# Properties predicted by machine learning for real and hypothetical materials (not first-principles results)

Formula & Symmetry & Case & Method & Remark & Result \\
\hline
amorphous AlHfOxNy (Al:Hf = 77:23, O:N = 87:13) & - & - & ML-r²SCAN & a learned potential made the glass & static dielectric constant 11.5 \\
BiLaPdS5 & Pc, no. 7 & - & ML-r2SCAN+rVV10 & - & predicted band gap 0.39 eV \\
a-ZrO2 covered by Mg3Ba & - & - & ML-r²SCAN & a learned potential made the glass & unrelaxed work of separation 2.13 J/m² \\
Al3Gd & Pmma, no. 51 & (211) surface plane & ML-r²SCAN & - & surface energy 1.25 J/m2 \\
Y4As2S3 & P2/m & Y migration by the vacancy mechanism, charge: 2, path: the easiest & ML-r2SCAN+rVV10 on a learned potential's paths & - & migration barrier 1.71 eV \\
ScMg3Zn9 & C2/m & - & ML-r²SCAN & - & plasma frequency 4.88 eV \\
amorphous C65H18Si17 at 2.226 g/cm³ & - & - & ML-r2SCAN+rVV10 & a learned potential made the glass & formation energy 0.37 eV/atom \\
CaMgSb & I4/mmm & - & ML-r2SCAN, quasi-harmonic to first order & - & mean linear thermal expansion at 300 K by r2SCAN 16.7 10⁻⁶/K \\